Estimates, from a fitted model

compound | ML-estimated formation enthalpy [eV/at.]
Ga₅AgTe₈ -0.42
vanadium pentachloride -1.08
Y₂MoP₄ -1.11
tantalum pentaiodide -0.47
Cs₉GaCo₆Br₃₀ -1.28
indium(III) chloride -1.40
Cs₃Se₂ -1.21
WNi₇ -0.06
Mo0.34Pt3.66 (P63/mmc) -0.07
Nb₃InO₉ (Cc, No. 9) -2.66
ytterbium trihydride -0.51
Lu₂CBr₂ (P3̄m1, No. 164) -1.54
tricopper antimonide -0.03
Ca₅Al₂F₁₆ -4.13
Ho2Pt2O7 -2.24
NaTaI₆ -0.71
Cs₂NaNdBr₆ -2.17
Gd₀.₈₅Lu₀.₁₅CoO₂.₉₆₈ -2.62
Co₂SiH₂O₅ -1.80
YbRh (Fd-3m) -0.74
BiS0.78Se0.22I -0.39
Y3H8 (P-31m) -0.65
EuB₃C₁₅N₉F₁₅ -1.00
SrNd₂O₄ -3.53